# A fitted model's guesses for known or invented materials

manganese gallium tin arsenide (MnGa<sub>14</sub>SnAs<sub>16</sub>) (I-42m)
functional: ML-r²SCAN
ε<sub>s</sub>: 14.3

AlOCl (Pmmn)
functional: ML-r2SCAN and r2SCAN+rVV10
ε<sub>s</sub>: 6.10

Hf<sub>3</sub>Zr<sub>4</sub>SiO<sub>16</sub> (P3m1)
functional: ML-r²SCAN
ε<sub>s</sub>: 25.9

ZnInNi2Ag2F11 (P3221)
functional: ML-r2SCAN+U and HSE06
ε<sub>s</sub>: 6.7